LuYAsTe (space group R3m)
functional: ML-r2SCAN+rVV10
bulk modulus: 77 GPa